Estimated by a model fitted to DFT

surrogate HSE06 gives the nearest-neighbour pair of an extra Zn atom between lattice sites and a single Zn interstitial in wurtzite ZnO in P63mc an energy released by the reaction Zn_i(+2) + Zn_i(+2) + 2 e⁻ → Zn_i–Zn_i(+2) of -0.53 eV.
ML-HSE06 predicts that a complex of Mg at a Hf site and a vacant Zr site in HfZrO4 in Pc (an ordered alloy) has a binding energy of the pair in charge state 0 of 1.54 eV.
estimated HSE06 gives the In vacancy adjacent to La at a site normally held by In in zinc-blende InP in F-43m a binding energy, neutral complex from neutral partners of 0.54 eV.
ML-estimated HSE06 gives Ba on Ga's site next to Ti on Ga's site in zinc-blende GaAs in F-43m a charge-neutral pair binding energy of 0.86 eV.
ML-estimated HSE06 gives a complex of an extra, interstitial fluorine atom and a lithium interstitial in Si-I a binding energy when E_F lies at the conduction band's bottom of 0.89 eV.
estimated HSE06 predicts that the nearest-neighbour pair of Hf substituting for Zn and a single F interstitial in InGaZnO4 in P2/m (an ordered alloy) has an energy released by the reaction Hf_Zn(+2) + F_i(0) → Hf_Zn–F_i(+2) of 0.38 eV.
ML-predicted HSE06 gives a Cu interstitial paired with a K atom at an interstitial site in α-quartz SiO2 an association energy for Cu_i(-1) + K_i(-1) → Cu_i–K_i(-2) of 0.01 eV.
surrogate HSE06 predicts that one Zr atom in place of a host Al atom in the first coordination shell of interstitial H in θ-Al2O3 has a E_B (neutral) of 3.72 eV.
ML-HSE06 gives Re on La's site next to Si on La's site in hexagonal La2O3 in P-3m1 a binding energy of the 0 complex of 0.56 eV.
ML-HSE06 predicts that a single Nb atom replacing Hf with the Ti-on-Hf substitution as its nearest neighbour in monoclinic HfO2 has a binding energy (positive if they attract) (Nb_Hf(+1) + Ti_Hf(-1) → Nb_Hf–Ti_Hf(0)) of 0.34 eV.
ML-predicted HSE06 predicts that substitutional Ba on the Sc sublattice paired with a W atom occupying a Sc site in bixbyite Sc2O3 has a neutral binding energy of 4.1 eV.
surrogate HSE06 gives a nearest-neighbor pair of a Ti_C substitution and a Ge atom occupying a C site in 4H-SiC a complex binding energy with E_F at the conduction band's bottom of -0.02 eV.
ML-estimated HSE06 predicts that Y on Ga's site next to interstitial Mn in alpha-GaN has an energy gain upon Y_Ga(0) + Mn_i(0) → Y_Ga–Mn_i(0) of 0.25 eV.
ML-estimated HSE06 predicts that one Li atom in an interstitial position next to substitutional Zn on the Y site in bixbyite Y2O3 has a binding energy (positive if they attract) (Zn_Y(-3) + Li_i(+1) → Zn_Y–Li_i(-2)) of 1.79 eV.
surrogate HSE06 predicts that one Ni atom in an interstitial position with a single Fe interstitial as its nearest neighbour in wurtzite BeO has a charge-neutral pair binding energy of 0.78 eV.
surrogate HSE06 predicts that Sn on the Mg site paired with a Zr_Mg substitution in rock-salt MgO has a defect-pair binding energy for Sn_Mg(-1) + Zr_Mg(0) → Sn_Mg–Zr_Mg(-1) of 0.97 eV.